Surrogate-model predictions

tetragonal Hf$_3$Ge$_2$ (100) on a rhombohedral RbTmO$_2$ (10$\bar{1}$4) substrate
functional: ML-estimated r²SCAN+rVV10
remark: this method failed a lab check: work of separation
ideal work of separation: 1.84 J/m2

cubic Au (110) on a hexagonal Ru (10$\bar{1}$0) substrate
functional: ML-estimated r²SCAN+rVV10
ideal work of separation: 3.2 J/m2

Tl (0001)/C-terminated Ti$_3$AlC (111) interface
functional: ML-estimated r²SCAN+rVV10
remark: this method has passed no lab check, and failed one on pairs that react
ideal work of separation: 1.69 J/m2

rhombohedral Al$_2$O$_3$ (01$\bar{1}$2) on a trigonal SrMg$_2$N$_2$ (10$\bar{1}$1) substrate
functional: ML-estimated r²SCAN+rVV10
ideal work of separation: 1.56 J/m2

tetragonal VNi$_3$ (112) on a tetragonal ZnCN$_2$ (110) substrate
functional: ML-estimated r²SCAN+rVV10
remark: this method failed a lab check: work of separation
ideal work of separation: 1.35 J/m2

hexagonal Zr$_2$InN (0001) on a cubic TlBr (110) substrate
functional: ML-estimated r²SCAN+rVV10
remark: this method failed a lab check: work of separation
ideal work of separation: 1.63 J/m2

rhombohedral PtCoO$_2$ (01$\bar{1}$2) on a cubic KH (110) substrate
functional: ML-estimated r²SCAN+rVV10
remark: this method failed a lab check: work of separation
ideal work of separation: 1.28 J/m2

trigonal Se (10$\bar{1}$0) on a rhombohedral CaPdF$_6$ (01$\bar{1}$2) substrate
functional: ML-estimated r²SCAN+rVV10
ideal work of separation: 0.31 J/m2

orthorhombic FeSe$_2$ (010) on an orthorhombic OsSb$_2$ (010) substrate
functional: ML-estimated r²SCAN+rVV10
ideal work of separation: 0.77 J/m2

hexagonal Ru (0001) on a tetragonal Na$_2$HgO$_2$ (110) substrate
functional: ML-estimated r²SCAN+rVV10
remark: this method failed a lab check: work of separation
ideal work of separation: 2.38 J/m2

cubic ZnCr$_2$O$_4$ (110) on a hexagonal SrP (10$\bar{1}$0) substrate
functional: ML-estimated r²SCAN+rVV10
ideal work of separation: 2.03 J/m2

rhombohedral Zr$_3$O (10$\bar{1}$1) on a cubic Mo (110) substrate
functional: ML-estimated r²SCAN+rVV10
ideal work of separation: 3.64 J/m2

cubic TmTl (111) on a cubic TbMg (100) substrate
functional: ML-estimated r²SCAN+rVV10
ideal work of separation: 2.38 J/m2

orthorhombic Hf$_3$AlN (021) on a tetragonal V$_3$B$_2$ (100) substrate
functional: ML-estimated r²SCAN+rVV10
ideal work of separation: 5.1 J/m2

cubic RuAl (100) on a trigonal Nd$_2$O$_2$Se (0001) substrate
functional: ML-estimated r²SCAN+rVV10
remark: this method failed a lab check: work of separation
ideal work of separation: 2.26 J/m2

cubic CoGa (110) on a cubic FeCo (110) substrate
functional: ML-estimated r²SCAN+rVV10
ideal work of separation: 4.47 J/m2

I4/mcm Ta5Si3(211) on Im-3m Fe(110)
functional: ML-estimated r²SCAN+rVV10
ideal work of separation: 4.2 J/m2

orthorhombic HfSi (001) on a tetragonal TaO$_2$ (100) substrate
functional: ML-estimated r²SCAN+rVV10
ideal work of separation: 1.68 J/m2

Ca (111)/YF$_3$ (001) interface
functional: ML-estimated r²SCAN+rVV10
remark: this method failed a lab check: a work of adhesion's change between two substrates
ideal work of separation: 1 J/m2

cubic RbI (110) on an orthorhombic GdGaO$_3$ (100) substrate
functional: ML-estimated r²SCAN+rVV10
ideal work of separation: 0.62 J/m2

hexagonal Pt$_2$Si$_3$ (0001) on a cubic BaNbO$_3$ (100) substrate
functional: ML-estimated r²SCAN+rVV10
ideal work of separation: 1.59 J/m2

cubic Ag$_2$O (100) on a cubic CdTe (100) substrate
functional: ML-estimated r²SCAN+rVV10
ideal work of separation: 1.27 J/m2

P63/mmc ScTe(10-10) on Cmc21 Rb2Se3(110)
functional: ML-estimated r²SCAN+rVV10
remark: this method failed a lab check: work of separation
ideal work of separation: 0.44 J/m2

cubic SrTl (110) on a tetragonal SnO$_2$ (100) substrate
functional: ML-estimated r²SCAN+rVV10
remark: this method failed a lab check: work of separation
ideal work of separation: 2.15 J/m2

tetragonal Nb$_5$Te$_4$ (110) on a tetragonal Pd$_4$S (110) substrate
functional: ML-estimated r²SCAN+rVV10
ideal work of separation: 2.19 J/m2

cubic Ca (111) on a trigonal Ti$_6$O (10$\bar{1}$0) substrate
functional: ML-estimated r²SCAN+rVV10
ideal work of separation: 1.9 J/m2

orthorhombic Ag$_2$SiO$_3$ (001) on a tetragonal MgSb$_2$O$_6$ (001) substrate
functional: ML-estimated r²SCAN+rVV10
ideal work of separation: 1.46 J/m2

cubic NdZn (111) on a cubic PtSn$_2$ (111) substrate
functional: ML-estimated r²SCAN+rVV10
ideal work of separation: 2.12 J/m2

tetragonal MoO$_2$ (101) on a hexagonal MoS$_2$ (0001) substrate
functional: ML-estimated r²SCAN+rVV10
remark: this method failed a lab check: work of separation
ideal work of separation: 0.64 J/m2

Al(111) on Ta-ended Ta2B(001) (CuAl2 structure)
functional: ML-estimated r²SCAN+rVV10
remark: this method has passed no lab check, and failed one on pairs that react
ideal work of separation: 3.6 J/m2

Im-3m V(111) on Pm-3m FeRh(111)
functional: ML-estimated r²SCAN+rVV10
ideal work of separation: 5.86 J/m2

W (100) [Im$\bar{3}$m] on a hexagonal Ti$_3$SiC$_2$ (0001) substrate
functional: ML-estimated r²SCAN+rVV10
ideal work of separation: 5.75 J/m2